Estimated by a model fitted to DFT

Calculations on Pm-3m BaSnO3(100) on Fm-3m NaCl(100) with ML-estimated r2SCAN+rVV10 yield an interfacial work of separation of 1.03 J/m².

With ML-estimated r2SCAN+rVV10, we obtain for Pm-3n Mo3Si(100) on P2/c MgWO4(110) (remark: this method failed a lab check: work of separation) an interfacial work of separation of 1.79 J/m².

Calculations on Cmc21 Bi2SiO5(100) on R-3m La2GeI2(0001) with ML-estimated r2SCAN+rVV10 yield an interfacial work of separation of 0.21 J/m².

With ML-estimated r2SCAN+rVV10, we obtain for VB₂(10-11) [P6/mmm]/PdF₄(110) [Fdd2] (remark: this method failed a lab check: work of separation) an interfacial work of separation of 3.62 J/m².